Estimates, from a fitted model

compound | ML-estimated band gap [electron volts]
Rb0.9K0.1BiS2 (rubidium potassium bismuth sulfide): 1.3
Sr4Ge3S9F2: 3.0
AgMg2LuTe4: 1.6
K6Tb5Tm2AgTe14: 1.6
Bi2Se2.9S0.1: 0.50
In8S1.6Te13.4: 1.0
AlTeRu: 1.0
Sm2Mn0.8Fe0.2NiO6: 1.5